Estimated by a model fitted to DFT

Task: estimate the ML-r2SCAN+rVV10 result for Pnma SrSnO3(010) on F-43m BeS(110).
Answer: work of separation 0.95 J/m²